Estimates for ideal, clean interfaces

{"compound": "Pt(001)–CoSi(001) (FeSi structure) interface", "method": "ML-estimated r2SCAN+rVV10", "remark": "this method has passed no lab check, and failed one on pairs that react", "separation work [J m⁻²]": 4.2}
{"compound": "Fd-3m LiZn(110) on Imma BaPbO3(121)", "method": "ML-estimated r2SCAN+rVV10", "remark": "this method failed a lab check: work of separation", "ideal work of separation (W_sep) [J m⁻²]": 3.4}
{"compound": "rhombohedral Bi₄Se₃(0001)/hexagonal SrAgP(0001)", "method": "ML-estimated r2SCAN+rVV10", "remark": "this method failed a lab check: work of separation", "ideal work of separation (W_sep) [J m⁻²]": 1}
{"compound": "cubic PbS(111)/tetragonal Ba₃In₂O₆(001)", "method": "ML-estimated r2SCAN+rVV10", "ideal work of separation (W_sep) [J m⁻²]": 0.5}